Surrogate-model predictions

| crystal | method | remark | W_sep [J m-2] |
|---|---|---|---|
| cubic TaN(100)/BiTi8O7(010) interface | surrogate r2SCAN+rVV10 | - | 2.2 |
| Hf(0001) on InTaO4(010) (wolframite structure) | surrogate r2SCAN+rVV10 | this method failed a lab check: a work of adhesion's change between two substrates | 3.3 |
| Cu2SiS3(010)/AlNbO4(110) interface | surrogate r2SCAN+rVV10 | - | 1.2 |
| LiPd(10-10)/Bi2OS2(001) interface | surrogate r2SCAN+rVV10 | this method failed a lab check: work of separation | 1.3 |
| Pnnm FeP2(101) on Cmc21 Ca3Ti2O7(100) | surrogate r2SCAN+rVV10 | - | 1.2 |
| FeRh(110)/HoHg(110) interface | surrogate r2SCAN+rVV10 | - | 2.9 |
| LaRh2(111)/RuAl2(001) interface | surrogate r2SCAN+rVV10 | this method failed a lab check: work of separation | 2.7 |
| Y2C(0001)/HfS2(0001) interface | surrogate r2SCAN+rVV10 | this method failed a lab check: work of separation | 2.7 |
| Fd-3m LiGa(111) on Pm-3m VIr3(110) | surrogate r2SCAN+rVV10 | - | 3.7 |
| IrGe4(10-11)/HfSe2(0001) interface | surrogate r2SCAN+rVV10 | this method failed a lab check: work of separation | 0.4 |
| SrMg(100)/PaIr3(100) interface | surrogate r2SCAN+rVV10 | - | 3.9 |
| Ir(100)/Pd3S(001) interface | surrogate r2SCAN+rVV10 | - | 3.6 |
| ScPd3(100)/CuInO2(11-20) interface | surrogate r2SCAN+rVV10 | this method failed a lab check: work of separation | 2.7 |
| Rb2PtCl6(100)/Rb2PbCl6(110) interface | surrogate r2SCAN+rVV10 | - | 0.1 |
| Fm-3m Rh2P(111) on Fd-3m LaNi2(111) | surrogate r2SCAN+rVV10 | - | 2.8 |
| AgBr(100)/hexagonal BN(0001) interface | surrogate r2SCAN+rVV10 | - | 0.4 |
| V3Ge(100)/V3Sn(110) interface | surrogate r2SCAN+rVV10 | - | 5.3 |
| CsPbF3(100)/BAs(100) interface | surrogate r2SCAN+rVV10 | - | 0.5 |
| Cs(110)/PtIn2(111) interface | surrogate r2SCAN+rVV10 | - | 0.8 |
| Pm-3m KHgF3(100) on R-3 CrBr3(0001) | surrogate r2SCAN+rVV10 | - | 0.3 |
| ScAs(100)/SnSb2Te4(0001) interface | surrogate r2SCAN+rVV10 | this method failed a lab check: work of separation | 0.5 |
| Bi(0001)/HfIr3(100) interface | surrogate r2SCAN+rVV10 | - | 2.8 |
| ZrSiO4(100)/Be(0001) interface | surrogate r2SCAN+rVV10 | this method failed a lab check: a work of adhesion's change between two substrates | 0.8 |
| I41md NbP(001) on Fm-3m Rh(100) | surrogate r2SCAN+rVV10 | - | 5.2 |